# Learned estimates of DFT results

## CdAl4As4Se (R3m, No. 160), H interstitial defect, at the defect's most favorable μ limit
ML-r2SCAN with HSE06 band edges results
remark: further charges may be stable
formation energy with Fermi level in mid gap: 1.83 eV

## In4GeS4 (Pa-3, No. 205), substitutional La impurity at the In site
an ML model of the study of a defect (r2SCAN, against HSE06's band edges, with one trapped carrier's self-interaction removed) results
remark: further charges may be stable
defect's formation energy in mid-gap, under the growth that favours it: 1.54 eV

## HfO2 (Pnma, No. 62), substitutional Dy impurity at the Hf site, at the defect's most favorable μ limit
ML-r2SCAN with HSE06 band edges results
remark: further charges may be stable
formation energy with Fermi level in mid gap: 0.29 eV

## Zr3GeO8 (I-42m), Sb on Ge's site, in the growth that favours it most
ML-r2SCAN with HSE06 band edges results
remark: further charges may be stable
formation energy with Fermi level in mid gap: 0.61 eV